ZnIn2GeP4 (space group I-42m) by ML-r2SCAN → clamped-ion dielectric permittivity ε(∞) 10.1
film of RhTe₂ on GaAs(100) by ML-r2SCAN → interfacial energy per unit area (γ_int) 0.71 J/m²
a-Zn₁₉.₅Si₁₉.₅Y₆.₄O₂₇.₃N₂₇.₃ by ML-r2SCAN+rVV10 (remark: a learned potential made the glass) → elastic modulus 126 GPa
orthorhombic cadmium iron vanadium oxide CdFe₄V₂O₁₂ (space group #64) by ML-r2SCAN+U → bulk elastic modulus 133 GPa